Crystal  Space group  Case  Method  Remark  Formation energy with the Fermi level at midgap [eV]
Nb2Ni3Se8  Pbam  interstitial H, in the growth that favours it most  ML-r²SCAN+rVV10 with HSE06 band edges  further charges may be stable  1.1
ordered Sr₀.₅Ba₁.₅Ge  Pmc2₁  antisite Ba on the Sr sublattice, at the chemical potential limit most favorable to the defect  ML-r²SCAN with HSE06 band edges  further charges may be stable  0.0
YVO₄ (yttrium orthovanadate)  Cmcm  Cl on the O site, at the chemical potential limit most favorable to the defect  ML-r²SCAN with HSE06 band edges  further charges may be stable  0.6
MgSnAsP  I2₁2₁2₁  Sb on the Sn site, at the chemical potential limit most favorable to the defect  ML-r²SCAN+rVV10 with HSE06 band edges  further charges may be stable  1.0